Estimates for ideal, clean interfaces

1. I4/mmm Pa(101) on Pmn21 Cu2MgSiS4(010): ML-predicted r²SCAN+rVV10 (remark: this method failed a lab check: work of separation) ideal work of separation 1.96 J/m^2
2. α-W(110)/orthorhombic SrCaGe(100) junction: ML-predicted r²SCAN+rVV10 (remark: this method failed a lab check: work of separation) ideal work of separation 1.16 J/m^2
3. Fd-3m Ca2Nb2O7(110) on Fm-3m PbSe(110): ML-predicted r²SCAN+rVV10 ideal work of separation 0.46 J/m^2
4. tetragonal ScVO<sub>4</sub>(110)/tetragonal MgF<sub>2</sub>(100) junction: ML-predicted r²SCAN+rVV10 ideal work of separation 1.41 J/m^2